A fitted model's guesses for materials that may not exist (not simulated directly):

When monoclinic YSc2Ge6GaSe12 (C2/m) is calculated with ML-r²SCAN+rVV10, the Young modulus is 59 GPa.
We ran ML-DFT (r2SCAN) on trigonal PdPtSn3 (P3m1) and found that its Re εr at 633 nm wavelength is -5.
We ran ML-DFT (r2SCAN) on Sr6NbBi6O20 (P63mc) and found that its Fermi-level density of states is 0.12 per eV per atom.
We ran ML-DFT (r2SCAN) on CsNaFeF6 (C2/c) and found that its atomic volume is 18 A^3/atom.
When tetragonal Ca2Ga7Ge (P-4m2) is calculated with ML-DFT (r2SCAN), the speed of sound (transverse waves) is 1.9 km/s.
We ran ML-DFT (r2SCAN) on cubic Y2NiRu (Fm-3m) and found that its reflection dip wavelength λ_dip is 442 nm.
We ran ML-DFT (r2SCAN) on orthorhombic Cu3Ni2Zr8 (Cmmm) and found that its Im ε_inter at ħω = 1 eV is 46.
We ran ML-DFT (r2SCAN) on LaBiV2O8 (I-4m2) and found that its maximum longitudinal piezoelectric coefficient e33* is 0.8 C/m2.
When cubic Ru7RhSi8 (Pm-3m) is calculated with ML-DFT (r2SCAN), the volume-specific absorption cross-section σ_abs/V of a small sphere in H₂O (700–1350 nm) is 11 μm²/μm³.
When Al2ZrN3 (P3m1) is calculated with ML-DFT (r2SCAN), the second-order elastic constant C13 is 110 GPa.
When monoclinic Na4Mn7Fe4PtO16 (P2) is calculated with ML-r²SCAN+U, the net spin moment is 0.00 Bohr magnetons per atom.
We ran ML-DFT (r2SCAN) on rhombohedral CaTa3Ni4 (R-3m) and found that its Im ε_inter at ħω = 1.25 eV is 28.